Ca2Cu2Si (space group No. 71); ML-r²SCAN; reflectance (550 nm): 59.4 %
Y6Mn3Ga7Sn2Pd18 (space group Cmmm); ML-r²SCAN; reflectance (550 nm): 50.7 %
CCuLa2 (space group No. 194); ML-r²SCAN; reflectance (550 nm): 50.4 %
Al2ScSi (space group No. 123); ML-r²SCAN; reflectance (550 nm): 62.2 %
IrLa6Rh (space group No. 12); ML-r²SCAN+rVV10; reflectance (550 nm): 54.7 %
Fe5Ga2Ir (space group No. 71); ML-r²SCAN; reflectance (550 nm): 55.4 %
CoNi4Pd (space group No. 164); ML-r²SCAN; reflectance (550 nm): 68.8 %
Ca3Pd8Zn (space group R3m); ML-r²SCAN; reflectance (550 nm): 57.3 %
NiPt2Zn3 (space group No. 164); ML-r²SCAN; reflectance (550 nm): 56.8 %
SrMnAuP (space group P4/nmm); ML-r²SCAN; reflectance (550 nm): 34.1 %
InLa2Ni3Sn4 (space group No. 115); ML-r²SCAN; reflectance (550 nm): 48.3 %
Al3Cu2Hf2NNi (space group No. 38); ML-r²SCAN; reflectance (550 nm): 50.3 %